However they are worded, all statements below give machine-learned estimates of the named method's results, not calculations or measurements. Some random noise has been added.

[estimated HSE06] The pair stabilization energy (energy saved by combining two neutral defects into a neutral complex) for one Cl atom in place of a host O atom paired with an extra Co atom between lattice sites at nearest-neighbour distance in CeO2 is 0.1 eV.
For the pairing energy (isolated neutral defects minus neutral pair, positive if bound) of one Sb atom in place of a host O atom and N occupying one O site in adjacent positions in the CeO2 (Fm-3m) lattice, estimated HSE06 yields 1.1 eV.
Here the pair binding energy (energy of the isolated neutral defects minus that of the neutral pair) for the nearest-neighbour configuration of one Se atom in place of a host S atom and a single Zr adatom in monolayer WS2 is given by estimated HSE06 as about 0.8 eV.
For Li substituting for Ga in the first coordination shell of a single Al atom replacing Ga in Ga2O3 (C2/m), estimated HSE06 gives the complex binding energy (sum of the two neutral formation energies minus that of the neutral pair) as 0.4 eV.
The table lists the estimated HSE06 pair binding strength (energy by which the neutral pair lies below its separate neutral constituents) for a single Ag atom replacing Cu paired with the O interstitial at nearest-neighbour distance in Cu2O (Pn-3m) as about -0.06 eV.
Turning to a complex of the Fe_i defect and the Na_i defect at nearest-neighbour separation in rutile GeO2, the estimated HSE06 defect-pair binding energy (all species neutral, positive for attraction) amounts to 1.22 eV.
When N at an interstitial site as a nearest neighbour of a single Co atom replacing Al in Al2O3 (C2/m) is treated with estimated HSE06, the binding energy (neutral pair relative to its separate neutral parts, positive if bound) is 1.9 eV.
Method: estimated HSE06; property: defect-defect binding energy; structure: interstitial Hf and Te occupying one N site on neighbouring sites in Si3N4 (P63/m) (remark: all defects neutral); value: -0.7 eV.
Q: What is the estimated HSE06 binding energy (neutral pair relative to its separate neutral parts, positive if bound) for a defect pair in BAs (F-43m) with the S_i defect next to Cu at a site normally held by B? A: about 1.9 eV.
Question: For substitutional La on the Si site and vanadium substituting for N in adjacent positions in the orthorhombic Si2N2O lattice (remark: all defects neutral), what is the defect-defect binding energy in estimated HSE06? Answer: 3.0 eV.
The estimated HSE06 number for the neutral complex binding energy of rutile SnO2 with B at a site normally held by Sn sitting right next to substitutional Cl on the O site is 4.59 eV.
For a complex of an interstitial Pd atom and an interstitial Zn atom at nearest-neighbour separation in CaF2 (Fm-3m), the pair dissociation energy (energy needed to split the neutral pair into isolated neutral defects) at the estimated HSE06 level of theory is about 0.6 eV.
Turning to interstitial Ag in the first coordination shell of the vanadium interstitial in SiO2 (P3221), the estimated HSE06 binding energy (cost of moving the two defects far apart, all species neutral) amounts to about 0.81 eV.
What does estimated HSE06 give for the neutral-pair binding energy of a pair of adjacent defects in monoclinic ZrO2 comprising an interstitial Ag atom and the Ag interstitial? about 0.31 eV.
The estimated HSE06 defect-pair binding energy (all species neutral, positive for attraction) for Te at a site normally held by O in the first coordination shell of the Sb-on-O substitution in ZrSiO4 is 1.91 eV.
